Calculated results with some random noise added

- ZnS, As(i)(-1), zinc-blende: approximate r2SCAN migration barrier (in all three dimensions) 0.92 eV
- TiO2 (P42/mnm), Mg migration by the vacancy mechanism, rutile, on Ti's site, paired with a vacancy of Ti, charge -6: approximate r2SCAN (remark: 1 of the search's elastic bands or relaxations gave no result, which could hide a lower path; The guest and the vacancy have formal charges of one sign, so they may repel, and be kept together only by the definition) hopping barrier for long-range diffusion (in all three dimensions) 1.3 eV
- GaAs (F-43m), mobile interstitial W, q = 0, zinc-blende: approximate r2SCAN (remark: At the highest saddle the closed shell isn't the lowest electronic state; If the spin changes on the way, to 2 unpaired electrons, the barrier in r2SCAN in the smaller cell could be as low as 1.54 eV) migration barrier (in all three dimensions) 1.97 eV
- hcp Ru, vacancy-assisted Ti on Ru sites (with V_Ru): approximate r2SCAN migration barrier (in all three dimensions) 1.78 eV
- CaF2 (Fm-3m), interstitial O atom, q = -2, fluorite-type: approximate r2SCAN (remark: In r2SCAN a form with the displaced host atom further from the guest, or the host further rearranged, lies up to 0.1 eV below the lowest compact form) kinetic barrier to long-range diffusion (in all three dimensions) 0.81 eV
- TiC, Ag on the Ti site paired with a Ti vacancy, rock-salt: approximate r2SCAN (remark: The search reached its limit of time before it had tried every likely hop, so a lower path is likelier than usual; The C atoms round a vacancy of Ti can bond to each other in many ways, of which a search meets only some) migration barrier (in all three dimensions) 5.86 eV
- GaN (P63mc), B_i, q = +1, wurtzite: approximate HSE06 diffusion barrier (within the (0 0 1) plane) 1.35 eV
- Rh (Fm-3m), Ge on the Rh site paired with a Rh vacancy, fcc: approximate r2SCAN migration enthalpy (in all three dimensions) 1.52 eV
- SiC (P63mc), interstitial Sn atoms, q = +2, 4H: approximate HSE06 rate-limiting migration barrier (within the (0 0 1) plane) 3.36 eV
- Ga2O3 (C2/m), interstitial Mn atom [+3], β-phase, unpaired electrons: 4: approximate r2SCAN migration barrier (along [0 1 0]) 0.52 eV
- orthorhombic NiSi, Mg(Ni) diffusing via V(Ni): approximate r2SCAN (remark: 2 of the search's elastic bands or relaxations gave no result, which could hide a lower path) migration enthalpy (along [0 1 0]) 2.14 eV
- LaAlO3 (R-3c), diffusing Mn interstitials [+2], rhombohedral, unpaired electrons: 3: approximate r2SCAN migration energy (in all three dimensions) 2.59 eV
- wurtzite ZnO, F on O moving with a neighbouring V_O, q = +3: approximate r2SCAN (remark: The guest and the vacancy have formal charges of one sign, so they may repel, and be kept together only by the definition; The lowest form's or the saddle's largest moves, in the smaller cell and then in HSE06, add up to over 0.8 Å, so HSE06's value is less sure) long-range migration barrier (within the (0 0 1) plane) 1.33 eV
- CdTe (F-43m), migration of interstitial boron, zinc-blende, charge +1: approximate HSE06 long-range migration barrier (in all three dimensions) 0.63 eV
- Cu2O, P on interstitial sites in charge state +1, cuprite: approximate HSE06 (remark: At the highest saddle the closed shell isn't the lowest electronic state) energy barrier for diffusion (excluding formation) (in all three dimensions) 1.1 eV
- monoclinic HfO2, interstitial Co atoms with charge +2, unpaired electrons: 1: approximate HSE06 (remark: If the spin changes on the way, to 3 unpaired electrons, the barrier in r2SCAN could be as low as 3.10 eV; If the spin changes on the way, to 3 unpaired electrons, the barrier in HSE06 could be as low as 2.89 eV) migration energy (along [1 0 1]) 3.74 eV